Machine-learning estimates for known or invented materials (not simulated directly)

At the ML-r²SCAN+rVV10 level, glassy Ba0.54Zn0.28Na0.18Ox (remark: a learned potential made the glass) shows a Young modulus of 44 GPa.